These calculated values have been blurred a little, so none is exact

With approximate DFT (r2SCAN), we obtain for Ni_{i} migration in hexagonal BN (neutral charge state) a migration energy barrier E_m parallel to the (0 0 1) plane of 0.43 eV.
With approximate hybrid DFT (HSE06), we obtain for the H–H complex (H_{i}–H_{i}) in β-Si3N4 a (0/-2) level relative to the valence band maximum of 4.84 eV.
Calculations on the Ge–N complex (Ge_{Y}–N_{O}) in C-type Y2O3 with approximate hybrid DFT (HSE06) yield a (0/-2) level's depth below the conduction band minimum of 1.63 eV.
With approximate hybrid DFT (HSE06), we obtain for the Si–Zn complex (Si_{Ga}–Zn_{Ga}) in beta-Ga2O3 (space group C2/m) an E_bind (energy cost of separating the pair) for Si_{Ga} (q = +1) + Zn_{Ga} (q = -1) -> (Si_{Ga}-Zn_{Ga}) (q = 0) of -0.15 eV.